Estimates for ideal, clean interfaces

the LiGa(110)/HfPdSn(110) interface was studied in estimated r2SCAN+rVV10 (remark: this method failed a lab check: work of separation), where its work of separation equals 2.75 J/m². Fm-3m Au(110) on Pm-3m Ti3InN(100) was studied in estimated r2SCAN+rVV10, where its work of separation equals 3.07 J/m². the ZnGa<sub>2</sub>O<sub>4</sub>(111)/ScAlN<sub>2</sub>(100) [wurtzite (11-20)] interface was studied in estimated r2SCAN+rVV10, where its work of separation equals 3.18 J/m². the BaCl<sub>2</sub>(100)/TiS<sub>3</sub>(001) interface was studied in estimated r2SCAN+rVV10, where its work of separation equals 0.22 J/m². the MoP(10-11)/CuInO<sub>2</sub>(01-12) interface was studied in estimated r2SCAN+rVV10 (remark: this method failed a lab check: work of separation), where its work of separation equals 1.81 J/m². Within estimated r2SCAN+rVV10, the LaNi<sub>2</sub>(100)/TiAl<sub>3</sub>(112) interface is found to have a work of separation of 3.04 J/m². Y(0001)/V<sub>2</sub>C(110) was studied in estimated r2SCAN+rVV10 (remark: this method has passed no lab check, and failed one on pairs that react), where its work of separation equals 3.2 J/m². Within estimated r2SCAN+rVV10, Ir(001)/corundum-structured Ga<sub>2</sub>O<sub>3</sub>(0001) (remark: this method failed a lab check: a work of adhesion's change between two substrates) is found to have a work of separation of 1.39 J/m². the Sn(100)/ZrGe<sub>2</sub>(010) interface was studied in estimated r2SCAN+rVV10, where its work of separation equals 1.65 J/m². P6/mmm CoSn(0001) on Pm-3m TbMg(100) was studied in estimated r2SCAN+rVV10, where its work of separation equals 3.39 J/m². the MnPt(101)/Ba<sub>3</sub>P<sub>2</sub>O<sub>8</sub>(0001) interface was studied in estimated r2SCAN+rVV10 (remark: this method failed a lab check: work of separation), where its work of separation equals 0.49 J/m². the Ni(111)/FeSe<sub>2</sub>(001) interface was studied in estimated r2SCAN+rVV10 (remark: this method failed a lab check: work of separation), where its work of separation equals 2.6 J/m².